Hf [P63/mmc, no. 194], isolated Mo solute atom by ML-r2SCAN -> enthalpy of dissolution of the solute from its elemental form 1.16 eV
Ta [Im-3m], dilute Ca solute by ML-r2SCAN -> enthalpy of dissolution of the solute from its elemental form 3.01 eV